Surrogate-model predictions for possibly hypothetical materials (not calculations)

- titanium(0001)/baddeleyite-type zirconia(−111) interface: ML-r2SCAN+rVV10 (remark: this method failed a lab check) work of interfacial separation per unit area 2.72 J/m^2